# Approximate values from a learned model for real and hypothetical materials

Calculations on an Al2GeSb2(102) slab (space group P-42m) with ML-RPBE yield an energy of nitrogen adsorption with the revised Perdew–Burke–Ernzerhof (RPBE) functional of 0.28 eV.
Calculations on an Al18Co6Ni15B(2-1-11) slab (space group P-31m) with ML-r2SCAN yield a surface formation energy of 1.97 J/m².
Calculations on SrMg5O6 (space group C2/m) with ML-HSE06 yield a predicted bandgap of 5.30 eV.
With ML-r2SCAN, we obtain for ordered Hf0.5Zr0.5IrBi (space group R3m) a K0 of 145 GPa.